Surrogate-model predictions for known or invented materials.

With ML-r²SCAN+rVV10, we obtain for neutral V$_{\mathrm{O}}$ in C$_{10}$H$_{15}$AuClOP [P-1] (O-rich) a formation energy of 3.05 eV. With ML-r2SCAN, we obtain for TiIrGe [Pnma] a plasma frequency of 2.56 eV.